Meanwhile, the ML-estimated highest optical mode frequency of ZrAgPO is 576 wavenumbers.
Meanwhile, the ML-estimated highest optical mode frequency of CsBe2CuBr7 is 642 wavenumbers.
Meanwhile, the ML-estimated highest optical mode frequency of Cs5Co2GeP5 is 473 wavenumbers.